# Approximate values from a learned model for materials that may not exist (not calculations)

| formula | functional | grain-boundary segregation free energy ΔG$_{seg}$ [eV] |
|---|---|---|
| Sb-doped Ta at 600 K | ML-r²SCAN | -0.72 |